Machine-learning estimates, not calculations

compound, symmetry, system, method, remark, result
4H-SiC, P63mc, P on Si's site next to a vacancy of C, ML-estimated HSE06, shallow levels aren't counted, transition level ε(2+/+) measured from the VBM 0.97 eV
α-quartz silica, "P3₂21, #154", pair made of substitutional Ga on the Si site and substitutional Ga on the O site (Ga_Si–Ga_O), estimated HSE06, shallow levels aren't counted, acceptor ionization energy (0/−) 5.31 eV